Task: estimate the ML-r2SCAN meta-GGA result for Cr2Mn2Fe2Si5 (space group P1).
Answer: estimated band gap 0.00 eV

Task: estimate the ML-r2SCAN meta-GGA result for the (11-23) surface of BiNiO2 (space group R-3m).
Answer: work function 3.98 eV

Q: What does ML-r2SCAN meta-GGA give for KTl3Pt4F12 (space group R-3m)?
A: The bulk modulus is 36.6 GPa.

Task: estimate the ML-r2SCAN meta-GGA result for Cd3Hf on an a-HfO2 substrate, interfacial oxygen 7 nm⁻² (remark: a learned potential made the glass).
Answer: unrelaxed work of separation 3.78 J/m²

Q: What does ML-DD-RSH-CAM give for Mn on Ca's site in CaGaO(BO3) (space group Ccc2) (remark: further charges may be stable)?
A: The transition level above valence band (+1/0) is 3.29 eV.

Task: estimate the ML-r2SCAN meta-GGA result for Ba3Pb5 (010) (space group Cmcm).
Answer: work function 2.59 eV

Task: estimate the ML-r²SCAN on a learned potential's paths result for Ru diffusion via vacancies in GdRuSi (space group Pnma) (path: the easiest).
Answer: migration barrier 1.89 eV

Task: estimate the ML-r²SCAN+rVV10 with HSE06 band edges result for Ga2AsP(112) [P-4m2] [zincblende (110)] covered by Sr2B2O5(001) [P21/c], lattice match 4.
Answer: valence offset (film less substrate) -3.49 eV

Task: estimate the ML-r2SCAN meta-GGA result for the Ni2In/SiGe(110) contact.
Answer: interface energy -0.34 J/m²

Q: What does ML-r²SCAN+rVV10 give for amorphous Hf76Ta24 oxide (remark: a learned potential made the glass)?
A: The density is 9.14 g/cm³.

Q: What does ML-r2SCAN meta-GGA give for HgSbO2At (space group P1)?
A: The mean electron mass is 0.53 m_e.

Task: estimate the ML-r2SCAN meta-GGA result for amorphous Si0.86Ta0.08Al0.06O1.11N0.6 (remark: a learned potential made the glass).
Answer: formation energy -2.16 eV/atom

Task: estimate the ML-r²SCAN, averaged at 300 K, over all directions result for LiZn2BO4 (space group Pmn21).
Answer: mean hole mass 2.16 mₑ

Task: estimate the ML-r²SCAN+rVV10 result for C13H10FBrO4S (space group Pc).
Answer: mean electron mass 6.6 m_e

Task: estimate the ML-r²SCAN+rVV10 result for a neutral missing Cu atom in LaPt2CuGa (space group I-4m2) (Cu-rich).
Answer: defect formation energy 0.65 eV

Task: estimate the ML-HSE06 hybrid DFT result for Sr7Hf(LaO3)6 (11-20) (space group R-3) (from the bulk band edges).
Answer: ionization energy 4.49 eV